Machine-learning estimates, not calculations

| crystal | space group | system | functional | remark | result |
|---|---|---|---|---|---|
| β-Ga2O3 | - | Li on Ga's site next to interstitial F | surrogate HSE06 | shallow levels aren't counted | thermodynamic -1/-2 level above the valence band 2.19 eV |
| wurtzite AlN | - | complex of Ba substituting for Al and a vacancy on the Al site | ML-predicted HSE06 | - | complex binding energy for total charge -3 0.47 eV |
| wurtzite GaN | P63mc | As at a site normally held by Ga in the first coordination shell of an extra Ga atom between lattice sites | ML-predicted HSE06 | - | binding energy with the Fermi level at mid-gap -0.61 eV |
| 2H-WS2 | P63/mmc | Y_W-S_i complex | surrogate HSE06 | - | binding energy with pair and constituents neutral 0.83 eV |
| 4H-silicon carbide | P63mc | pair made of Be on the Si site and vanadium on the Si site | estimated DFT-HSE06 | shallow levels aren't counted | triple acceptor level (2-/3-) above Ev 3.12 eV |
| HfZrO4 | Pc | first-neighbour pair formed by Ag at a site normally held by Hf and the Ta_Hf substitutional defect, an ordered alloy | surrogate HSE06 | - | charge-neutral pair binding energy 4.17 eV |
| monoclinic HfO2 | - | Mg_int, q = 0 | ML-estimated r2SCAN | - | diffusion barrier 2.23 eV |
| α-quartz SiO2 | P3221 | Sc on Si's site next to interstitial Li | ML-HSE06 | - | complex binding energy with E_F at the valence band's top 0.27 eV |
| diamond | - | nearest-neighbour configuration of an interstitial Li atom and substitutional Te on the C site | ML-predicted HSE06 | - | fixed-charge binding energy (q = +3) -1.61 eV |
| Si | - | interstitial Co atoms in the +2 charge state, diamond-cubic | surrogate r2SCAN | - | activation energy for migration 0.61 eV |
| InGaZnO4 | P2/m | Ba on Zn's site next to Hf on In's site, an ordered alloy | surrogate HSE06 | - | binding energy (positive if they attract) (Fermi level at the valence band's top) -0.16 eV |
| Y3Al5O12 | Ia-3d | As migration by the vacancy mechanism, garnet, on O's site, paired with a vacancy of O, charge -1 | ML-r2SCAN | - | diffusion barrier 3.61 eV |